Machine-learning estimates, not calculations

Calculations on a film of cubic Cu(110) on cubic CoSi(110) with ML-predicted r2SCAN+rVV10 yield an ideal work of separation of 3.3 J/m².
With ML-predicted r2SCAN+rVV10, we obtain for a film of trigonal ZrTe₂(0001) on orthorhombic CrB(111) an ideal work of separation of 0.8 J/m².